Properties predicted by machine learning for possibly hypothetical materials:

Calculations on AgHg2InTe4 (space group I-42m, tetragonal) with ML-r²SCAN+rVV10 yield a vm of 1.57 km s⁻¹.